Machine-learning estimates for known or invented materials (not first-principles results):

## Ag2MgHfO4 [#12], Li at the Mg position (Li_{Mg}), Δμ at the growth limit of lowest defect ΔHf
ML-r2SCAN with HSE06 band edges results
remark: further charges may be stable
defect formation energy at mid-gap: 0.21 eV

## Ca2SnO4(101) (Pbam)/PtS(101) (P42/mmc) heterointerface
ML-r2SCAN+rVV10 with HSE06 band edges results
VBO (film relative to the substrate): -2.04 eV

## Mg2ZnHgSe2S2 [#2], In at the Hg position (In_{Hg})
ML-DD-RSH-CAM results
remark: further charges may be stable
(0/+) level relative to the valence band maximum: 2.91 eV

## K2Mg2O3 [#14]
ML-r2SCAN results
hole effective mass: 5.4 m_0

## Cd5SeS4 [R3m], N on S's site, in the growth that favours it most
ML-r2SCAN+rVV10 with HSE06 band edges results
remark: further charges may be stable
defect formation energy at mid-gap: 2.87 eV

## Li3CrF6 [R3]
ML-HSE06 results
ε∞: 2.15

## AsSe2 [C2], Cl on Se's site
ML-r2SCAN+rVV10 with HSE06 band edges results
remark: further charges may be stable
(0/+) level relative to the valence band maximum: 1.05 eV

## K2In2RuO6 [#12]
ML-r2SCAN results
bulk modulus B0: 86 GPa